Rough figures, taken from calculations and perturbed at random.

Approximate HSE06 E$_{mig}$ for 3D diffusion for C migration by the vacancy mechanism in ZrSiO4 (I41/amd, zircon-type, on O's site, paired with a vacancy of O, charge -2): 3.90 eV.
The approximate r²SCAN functional places the grain-boundary segregation free energy ΔG$_{seg}$ for palladium containing dissolved gold at 800 kelvin at -0.1 eV.
In the case of a pair made of an oxygen interstitial and hafnium-site titanium in monoclinic hafnia (P2$_1$/c), the trap depth E$_c$ − E$_t$ (2+/+) from approximate HSE06 is 5.13 eV.
Approximate r²SCAN | diffusion of aluminum-site germanium via aluminum vacancies in fcc aluminum (Fm$\bar{3}$m) | activation energy for diffusion | 1.44 eV
The predicted work of separation for tetragonal Sr$_2$TiO$_4$(001) with a rhombohedral BaTiO$_3$(11$\bar{2}$0) overlayer, using approximate r2SCAN+rVV10, is about 0.8 J/m2.
The approximate r2SCAN+rVV10 with HSE06 band edges result for the valence band offset E$_v$(Mo$_{0.25}$W$_{0.75}$Se$_2$) − E$_v$(WSe$_2$) of a bilayer with WSe$_2$ on top of Mo$_{0.25}$W$_{0.75}$Se$_2$ (remark: this method failed a lab check: barrier for holes) is 0.0 eV.
Entry for Im-3m Cr(111) on R-3m GeSb2Te4(0001) (remark: this method failed a lab check: a barrier's change between two metals on one substrate): approximate r2SCAN+rVV10 with HSE06 band edges hole injection barrier = 0.48 eV.
The predicted change in the band offsets of Si$_{0.5}$Ge$_{0.5}$ relative to Si for Pb_Ge or Pb_Si at the Si$_{0.5}$Ge$_{0.5}$/Si(111) interface (incorporated dose: 1.95x10^14 at/cm2) (remark: the alloy is an ordered stand-in), using approximate HSE06, is 0.0 eV.
As for diffusion of iridium-site molybdenum via iridium vacancies in fcc iridium (Fm$\bar{3}$m), the vacancy formation energy E$_f$ with approximate r²SCAN comes out at 1.54 eV.
System: diffusion of silver-site platinum via silver vacancies in fcc silver (Fm$\bar{3}$m); functional: approximate r²SCAN; energy at the top of the highest solute-atom jump: 1.72 eV.
For a rhombohedral CaCN$_2$(01$\bar{1}$2)/tetragonal Cu$_2$ZnGeSe$_4$(001) heterostructure, the conduction band offset E$_c$(CaCN$_2$) − E$_c$(Cu$_2$ZnGeSe$_4$) at the approximate r2SCAN+rVV10 with HSE06 band edges level of theory is about 3.14 eV.
In the approximate HSE06 with spin–orbit coupling description of Al$_{0.875}$Ga$_{0.125}$As$_{0.5}$Sb$_{0.5}$/GaAsSb (43.75% Sb) grown on InP(001), the conduction band offset E$_c$(GaAs$_{0.5625}$Sb$_{0.4375}$) − E$_c$(Al$_{0.875}$Ga$_{0.125}$As$_{0.5}$Sb$_{0.5}$) is about -0.80 eV.
For the In-on-Si substitution with 8 Ti and 1 Si neighbours in the film of the a-Ti$_{0.62}$Si$_{0.38}$-on-Si contact (site 8, sample 2), we find the approximate r2SCAN (VASP, relaxed, spin orbit: False) Φ$_{Bn}$ shift to be about 0.1 eV.
According to approximate r2SCAN (VASP, relaxed), the energy change on segregation from the bulk for the P dopant occupying Si site 1 in layer 3 of an amorphous Ti$_{0.50}$(Si,Ge)0.50 contact to Si$_{0.5}$Ge$_{0.5}$ (2 Ge and 2 Si nearest neighbors, sample 9) equals -0.3 eV.
Checked the approximate r2SCAN+rVV10 with HSE06 band edges conduction band offset E$_c$(Bi$_2$Te$_3$) − E$_c$(SnS) for Bi2Te3 on SnS (remark: unreliable, as it has next to no gap) and got -1.92 eV.
